Estimates for ideal, clean interfaces

cubic TmIn₃(110) deposited on orthorhombic GdScO₃(100)
functional: estimated r²SCAN+rVV10
remark: this method failed a lab check: work of separation
work of separation: 1.5 J/m²

rhombohedral PdCoO₂(0001) deposited on cubic Au(111)
functional: estimated r²SCAN+rVV10
work of separation: 3.6 J/m²

cubic SrHg(110) deposited on orthorhombic GdScO₃(100)
functional: estimated r²SCAN+rVV10
remark: this method failed a lab check: work of separation
work of separation: 1.2 J/m²

tetragonal NbPd₃(112) deposited on tetragonal NiF₂(110)
functional: estimated r²SCAN+rVV10
remark: this method failed a lab check: work of separation
work of separation: 1.1 J/m²

orthorhombic Ru₂Si(001) deposited on monoclinic Ga₂Se₃(010)
functional: estimated r²SCAN+rVV10
remark: this method failed a lab check: work of separation
work of separation: 2.3 J/m²

tetragonal Co₂B(101) deposited on tetragonal Fe₂B(101)
functional: estimated r²SCAN+rVV10
work of separation: 4.5 J/m²

Pm-3n W(110) on C2/m NbTe2(20-1)
functional: estimated r²SCAN+rVV10
work of separation: 2.1 J/m²

Pnma PbBr2(101) on Pmn21 Cu3AsS4(110)
functional: estimated r²SCAN+rVV10
work of separation: 0.3 J/m²

cubic VN(100) deposited on tetragonal Zr₂Si(211)
functional: estimated r²SCAN+rVV10
work of separation: 3 J/m²

cubic LaTe(100) deposited on cubic CuAu₃(100)
functional: estimated r²SCAN+rVV10
work of separation: 1.8 J/m²

Ba(110) on MoB2(01−12) (rhombohedral MoB2 structure)
functional: estimated r²SCAN+rVV10
remark: this method has passed no lab check, and failed one on pairs that react
work of separation: 2.2 J/m²

hexagonal Zr₅Si₃(101̄1) deposited on cubic La(111)
functional: estimated r²SCAN+rVV10
work of separation: 2.5 J/m²

cubic PtSn₂(111) deposited on tetragonal NbAs(001)
functional: estimated r²SCAN+rVV10
work of separation: 2.7 J/m²

cubic Al(111) deposited on hexagonal ThNi₂(101̄1)
functional: estimated r²SCAN+rVV10
work of separation: 2.9 J/m²

VSi-terminated V₃Si(001) with a RuAl(110) overlayer
functional: estimated r²SCAN+rVV10
remark: this method has passed no lab check, and failed one on pairs that react
work of separation: 4.6 J/m²

NbC(110) with a Ce(001) overlayer
functional: estimated r²SCAN+rVV10
remark: this method has passed no lab check, and failed one on pairs that react
work of separation: 4.1 J/m²

orthorhombic Ti₂Se(010) deposited on cubic BAs(110)
functional: estimated r²SCAN+rVV10
remark: this method failed a lab check: work of separation
work of separation: 2.2 J/m²

cubic Cu(100) deposited on tetragonal Ta₂Si(101)
functional: estimated r²SCAN+rVV10
work of separation: 3.9 J/m²

rhombohedral KTbS₂(101̄1) deposited on monoclinic As₂Te₃(001)
functional: estimated r²SCAN+rVV10
work of separation: 0.4 J/m²

Fm-3m Ni(110) on I4/mmm In(101)
functional: estimated r²SCAN+rVV10
work of separation: 3 J/m²

cubic GaAs(111)B deposited on orthorhombic BaCl₂(001)
functional: estimated r²SCAN+rVV10
work of separation: 0.4 J/m²

orthorhombic Ti₂Se(110) deposited on orthorhombic Ni₂Si(100)
functional: estimated r²SCAN+rVV10
work of separation: 3.8 J/m²

rhombohedral MnTiO₃(011̄2) deposited on monoclinic AlGa₃N₄(010) [wurtzite (11-20)]
functional: estimated r²SCAN+rVV10
work of separation: 2.6 J/m²

orthorhombic Nb₂C(100) deposited on cubic Mo₃Si(110)
functional: estimated r²SCAN+rVV10
work of separation: 5.1 J/m²